# Neural-network predictions for known or invented materials

Calculations on the As$_2$InAlO (111) surface (P4/mmm) with ML-r2SCAN yield a surface energy of 0.28 J/m².
With ML-r2SCAN with hybrid band edges, we obtain for an a-Co$_{0.6}$Ba$_{0.4}$O$_{1.3}$/4H-SiC stack (remark: a learned potential made the glass; this method failed a lab check) an electron barrier of 0.19 eV.